Estimates for ideal, clean interfaces

* triclinic Te3SeO8(001) grown on cubic RuSi(110): ML-r2SCAN+rVV10 work of separation per unit area 2.13 J/m^2
* orthorhombic Pt2Ge3(100) grown on AlB2-type YSi2(11-20): ML-r2SCAN+rVV10 work of separation per unit area 2.32 J/m^2
* cubic PtP2(100) grown on cubic Mg2Sn(111): ML-r2SCAN+rVV10 work of separation per unit area 1.33 J/m^2
* Mo(110) on AlN(10−10) (wurtzite structure): ML-r2SCAN+rVV10 (remark: this method failed its lab check) interface separation energy 3.13 J/m^2
* A-type Nd2O3(01-11) grown on triclinic CaGe2O5(100): ML-r2SCAN+rVV10 work of separation per unit area 1.4 J/m^2
* Nb(110) on TiSi-terminated Mn5Si3-type Ti5Si3(10−11): ML-r2SCAN+rVV10 (remark: this method has passed no lab check, and failed one on pairs that react) interface separation energy 3.67 J/m^2
* P213 CoSi(110) on Fm-3m RbH(110): ML-r2SCAN+rVV10 (remark: this method failed a lab check: work of separation) work of separation per unit area 1.01 J/m^2
* fcc Pd(100) grown on monoclinic TaON(100): ML-r2SCAN+rVV10 (remark: this method failed a lab check: work of separation) work of separation per unit area 1.34 J/m^2